Estimates for ideal, clean interfaces

ML-estimated r2SCAN+rVV10 predicts that I4/m Nb5Te4(100) on Pca21 ZrO2(100) (remark: this method failed a lab check: work of separation) has a work of separation W_sep of 0.67 J/m². ML-estimated r2SCAN+rVV10 gives a film of SnSe (100) (Pnma) on triclinic In4Sn3O12 (001) a work of separation W_sep of 0.94 J/m². ML-estimated r2SCAN+rVV10 gives a film of TaN (10-10) (P-6m2) on FeB-type ZrGe (001) a work of separation W_sep of 1.58 J/m². ML-estimated r2SCAN+rVV10 gives a film of trigonal MgI2 (0001) on tetragonal SrO2 (001) a work of separation W_sep of 0.25 J/m². ML-estimated r2SCAN+rVV10 gives R-3c CaCO3(0001) on Pnnm OsP2(010) a work of separation W_sep of 0.87 J/m². ML-estimated r2SCAN+rVV10 gives a film of orthorhombic LaOS (111) on trigonal SnS2 (0001) a work of separation W_sep of 0.5 J/m². ML-estimated r2SCAN+rVV10 gives a film of cubic Nb3Sn (111) on orthorhombic FeAl6 (001) a work of separation W_sep of 3.95 J/m². ML-estimated r2SCAN+rVV10 gives a film of CsCl-type HoHg (100) on trigonal Ta2C (0001) a work of separation W_sep of 3.35 J/m².